# Values estimated by a neural network for possibly hypothetical materials (not simulated directly)

orthorhombic Ti5TeRuSnO in #31 | ML-r2SCAN | cohesion energy 5.3 eV/atom
monoclinic Cs3Na3MgBr8 in #12 | ML-r²SCAN+rVV10 | cohesion energy 3.2 eV/atom
tetragonal Li3La2SmSe4S2 in #123 | ML-r2SCAN | cohesion energy 4.7 eV/atom
tetragonal YMoIrSe2 in #119 | ML-r2SCAN | cohesion energy 5.2 eV/atom
tetragonal CeCu2Ge2 in #139 | ML-r2SCAN | cohesion energy 4.5 eV/atom
orthorhombic Mg6Ti4Nb15V5Au2 in #63 | ML-r2SCAN | cohesion energy 4.9 eV/atom
SrCu2O3 in Immm | ML-r²SCAN+rVV10 | cohesion energy 4.7 eV/atom
Sr6RuTe2 in P-62m | ML-r²SCAN+rVV10 | cohesion energy 3.4 eV/atom
orthorhombic YNb2CrPd2Se9 in #25 | ML-r²SCAN+rVV10 | cohesion energy 4.6 eV/atom
tetragonal RbAlSi in #129 | ML-r²SCAN+rVV10 | cohesion energy 3.2 eV/atom
tetragonal SrPt2S3 in #92 | ML-r2SCAN | cohesion energy 4.7 eV/atom
trigonal KSrInBr6 in #149 | ML-r²SCAN+rVV10 | cohesion energy 3.2 eV/atom
cubic Zr3TlN in #221 | ML-r2SCAN | cohesion energy 5.6 eV/atom
tetragonal MgNi2In2 in #83 | ML-r2SCAN | cohesion energy 3.3 eV/atom
cubic Pd2Ga3Si in #227 | ML-r²SCAN+rVV10 | cohesion energy 4.2 eV/atom
trigonal Ac2Pd12P7 in #147 | ML-r2SCAN | cohesion energy 4.6 eV/atom
monoclinic LiSnPS4 in #11 | ML-r2SCAN | cohesion energy 3.5 eV/atom
cubic LaRh in #221 | ML-r2SCAN | cohesion energy 5.4 eV/atom
orthorhombic Li2Zr3Si3Pd2Au3 in #38 | ML-r2SCAN | cohesion energy 4.8 eV/atom
cubic Mn6IrSn in #225 | ML-r2SCAN | cohesion energy 3.9 eV/atom
tetragonal Cs3Mg12Bi4Te10Au5 in #119 | ML-r²SCAN+rVV10 | cohesion energy 3.1 eV/atom
YK6As4 in P-6m2 | ML-r2SCAN | cohesion energy 2.6 eV/atom
orthorhombic W3Be2Pt2 in #71 | ML-r2SCAN | cohesion energy 6.4 eV/atom
monoclinic Nb2Co3Ir2 in #12 | ML-r2SCAN | cohesion energy 6.2 eV/atom
rhombohedral francium oxide (Fr2O) in #166 | ML-r²SCAN+rVV10 | cohesion energy 2.7 eV/atom
LaScPd2Si2 in P-3m1 | ML-r2SCAN | cohesion energy 5.3 eV/atom
monoclinic AgSbMoO2F6 in #14 | ML-r2SCAN | cohesion energy 4.2 eV/atom
trigonal TaZr3Sn2C2 in #156 | ML-r2SCAN | cohesion energy 6.6 eV/atom
tetragonal Cu5ZnSi in #139 | ML-r2SCAN | cohesion energy 3.7 eV/atom
rhombohedral Y8Sn3BiTe4 in #166 | ML-r²SCAN+rVV10 | cohesion energy 4.9 eV/atom
monoclinic C5H12SrCl2O11P2 in #12 | ML-r²SCAN+rVV10 | cohesion energy 4.5 eV/atom
La4GaTe2S in P2/m | ML-r²SCAN+rVV10 | cohesion energy 5.2 eV/atom